Surrogate-model predictions

When a NbIr(101)/Nb3Ge(111) stack is calculated with ML-estimated r2SCAN+rVV10, the work per unit area to separate the interface into two free surfaces is 3.95 J m⁻².
When P42/mmc PtS(100) on Fm-3m K2O(111) is calculated with ML-estimated r2SCAN+rVV10, the work per unit area to separate the interface into two free surfaces is 1.48 J m⁻².